Within ML-r²SCAN with HSE06's shift, amorphous Y76Si24 oxide (remark: a learned potential made the glass; this method failed a lab check) is found to have an estimated E$_{Tauc}$ of 5.68 eV. Within ML-r²SCAN with HSE06's shift, a-(SnO$_{2}$)$_{0.613}$(ZrO$_{2}$)$_{0.312}$(P$_{2}$O$_{5}$)$_{0.075}$ (remark: a learned potential made the glass; this method failed a lab check) is found to have an estimated E$_{Tauc}$ of 3.62 eV. Within ML-r²SCAN with HSE06's shift, a-Si$_{0.94}$Ta$_{0.06}$O$_{1.167}$N$_{0.575}$ (remark: a learned potential made the glass; this method failed a lab check) is found to have an estimated E$_{Tauc}$ of 4.29 eV. Within ML-r²SCAN with HSE06's shift, amorphous As48In13Se39 (remark: a learned potential made the glass; this method failed a lab check) is found to have an estimated E$_{Tauc}$ of 1.13 eV. a-(SiO$_{2}$)$_{0.601}$(MgO)$_{0.363}$(B$_{2}$O$_{3}$)$_{0.021}$(Y$_{2}$O$_{3}$)$_{0.016}$ was studied in ML-r²SCAN with HSE06's shift (remark: a learned potential made the glass; this method failed a lab check), where its estimated E$_{Tauc}$ equals 6.29 eV. amorphous Y56Zr31Al13 oxide was studied in ML-r²SCAN with HSE06's shift (remark: a learned potential made the glass; this method failed a lab check), where its estimated E$_{Tauc}$ equals 5.36 eV. a-Zr$_{12}$As$_{71}$Se$_{17}$ was studied in ML-r²SCAN with HSE06's shift (remark: a learned potential made the glass; this method failed a lab check), where its estimated E$_{Tauc}$ equals 1.10 eV. Within ML-r²SCAN with HSE06's shift, a-(HfO$_{2}$)$_{0.899}$(SnO$_{2}$)$_{0.061}$(WO$_{3}$)$_{0.03}$(In$_{2}$O$_{3}$)$_{0.01}$ (remark: a learned potential made the glass; this method failed a lab check) is found to have an estimated E$_{Tauc}$ of 4.61 eV. a-Ge$_{19}$As$_{23}$S$_{58}$ was studied in ML-r²SCAN with HSE06's shift (remark: a learned potential made the glass; this method failed a lab check), where its estimated E$_{Tauc}$ equals 2.11 eV. Within ML-r²SCAN with HSE06's shift, amorphous Te72Ta28 oxide (remark: a learned potential made the glass; this method failed a lab check) is found to have an estimated E$_{Tauc}$ of 3.70 eV. Within ML-r²SCAN with HSE06's shift, a-(Y$_{2}$O$_{3}$)$_{0.709}$(WO$_{3}$)$_{0.291}$ (remark: a learned potential made the glass; this method failed a lab check) is found to have an estimated E$_{Tauc}$ of 4.34 eV. Within ML-r²SCAN with HSE06's shift, a-(La$_{2}$O$_{3}$)$_{0.84}$(Nb$_{2}$O$_{5}$)$_{0.16}$ (remark: a learned potential made the glass; this method failed a lab check) is found to have an estimated E$_{Tauc}$ of 4.64 eV. Within ML-r²SCAN with HSE06's shift, a-Nb$_{22}$Sb$_{6}$Se$_{72}$ (remark: a learned potential made the glass; this method failed a lab check) is found to have an estimated E$_{Tauc}$ of 1.40 eV. Within ML-r²SCAN with HSE06's shift, a-In$_{40}$Ag$_{19}$Ge$_{30}$Se$_{11}$ (remark: a learned potential made the glass; this method failed a lab check) is found to have an estimated E$_{Tauc}$ of 0.32 eV. amorphous Hf65O18La17 oxide was studied in ML-r²SCAN with HSE06's shift (remark: a learned potential made the glass; this method failed a lab check), where its estimated E$_{Tauc}$ equals 5.49 eV. a-Si$_{0.62}$Al$_{0.38}$O$_{0.259}$N$_{1.034}$ was studied in ML-r²SCAN with HSE06's shift (remark: a learned potential made the glass; this method failed a lab check), where its estimated E$_{Tauc}$ equals 4.66 eV.